an ML model of the study of adsorption in HSE06 (starting from r²SCAN's structures) predicts that Ti2CAs(10-10) in P63/mmc has an adsorption energy of OH by HSE06 of -0.59 eV.

ML-BEEF-vdW, on RPBE's structures gives MgLa6Si2(001) in I-4c2 an adsorption energy of H by BEEF-vdW of -0.76 eV.

ML-RPBE gives PdNi4Zr(111) in F-43m an adsorption energy of OH by RPBE of -0.76 eV.

ML-r²SCAN gives Pb5TeSe4(112) in Immm an adsorption energy of N by r2SCAN of 2.35 eV.

ML-RPBE predicts that AuPt2B2(103) in I4/mmm has an adsorption energy of OH by RPBE of -0.79 eV.

ML-r²SCAN predicts that Al5NiGd(104) in P4/mmm has an adsorption energy of Cl by r2SCAN of -2.07 eV.

an ML model of the study of adsorption in HSE06 (starting from r²SCAN's structures) predicts that RuV3Ti2(21-30) in P63/mmc has an adsorption energy of F by HSE06 of -2.78 eV.

ML-r²SCAN gives Cu5SiGeB(40-3) in C2/m an adsorption energy of H by r2SCAN of -0.41 eV.

an ML model of the study of adsorption in HSE06+D4 (starting from r²SCAN's structures) predicts that the (02-21) surface of SiC in R3m has an adsorption energy of H by HSE06+D4 of -1.32 eV.

ML-RPBE gives Ca2Na4O(10-10) in P-3m1 an adsorption energy of OH by RPBE of -1.59 eV.

ML-RPBE predicts that Al6Cu4Ca(0001) in P-6m2 has an adsorption energy of CO by RPBE of -0.69 eV.

an ML model of the study of adsorption in HSE06 (starting from r²SCAN's structures) predicts that NiS(121) in P42/m has an adsorption energy of S by HSE06 of 0.16 eV.

an ML model of the study of adsorption in HSE06+D4 (starting from r²SCAN's structures) gives Au3Ag27Al2(0001) in P-62m an adsorption energy of H by HSE06+D4 of -0.19 eV.

an ML model of the study of adsorption in HSE06+D4 (starting from r²SCAN's structures) predicts that the (010) surface of ScTi2Sb in Cmcm has an adsorption energy of CH3 by HSE06+D4 of 0.38 eV.

ML-RPBE gives the (02-21) surface of Hf2V3Co in R-3m an adsorption energy of N by RPBE of -2.98 eV.

ML-RPBE predicts that the (010) surface of MgPa2S6 in Imm2 has an adsorption energy of O by RPBE of 1.14 eV.

ML-r²SCAN predicts that Pd2NdO4(112) in I41/a has an adsorption energy of F by r2SCAN of -0.69 eV.

ML-r²SCAN predicts that RuTeSe(111) in Pbca has an adsorption energy of Cl by r2SCAN of -0.75 eV.

ML-RPBE predicts that MoTiTe(11-21) in P-62m has an adsorption energy of O by RPBE of -2.03 eV.

ML-r²SCAN gives GaRhTa2(311) in F-43m an adsorption energy of H by r2SCAN of -0.93 eV.

ML-BEEF-vdW, on RPBE's structures gives the (001) surface of Sr8RhCu2 in C2/m an adsorption energy of OH by BEEF-vdW of -2.20 eV.

ML-RPBE gives the (210) surface of La3In in Pm-3m an adsorption energy of N by RPBE of -2.28 eV.

ML-RPBE gives the (10-14) surface of Rh2SbTe2 in P63/mmc an adsorption energy of C by RPBE of 3.82 eV.

ML-RPBE gives Al10Zn7Sc4(12-30) in P-3 an adsorption energy of COOH by RPBE of -1.35 eV.

ML-BEEF-vdW, on RPBE's structures predicts that the (113) surface of Sr10Mg2Ga8Ni3Ir2 in P4/mmm has an adsorption energy of H by BEEF-vdW of -0.62 eV.

an ML model of the study of adsorption in HSE06 (starting from r²SCAN's structures) predicts that the (010) surface of CuAuTe4 in P2/c has an adsorption energy of H by HSE06 of 0.67 eV.

an ML model of the study of adsorption in HSE06 (starting from r²SCAN's structures) gives the (11-1) surface of GaIn in C2/m an adsorption energy of S by HSE06 of -0.50 eV.

ML-r²SCAN gives Al10Fe2Yb(010) in Cmcm an adsorption energy of OH by r2SCAN of -1.77 eV.

ML-RPBE predicts that Nb2P3(100) in Pmmn has an adsorption energy of OH by RPBE of -0.61 eV.

an ML model of the study of adsorption in HSE06 (starting from r²SCAN's structures) predicts that Fe11Ca4B9(10-14) in P-3m1 has an adsorption energy of S by HSE06 of -3.10 eV.

ML-BEEF-vdW, on RPBE's structures predicts that CrNb10Ta2(101) in I4/mmm has an adsorption energy of OH by BEEF-vdW of -1.81 eV.

an ML model of the study of adsorption in HSE06 (starting from r²SCAN's structures) gives the (11-22) surface of Ti5Bi3C in P63/mcm an adsorption energy of H by HSE06 of -0.94 eV.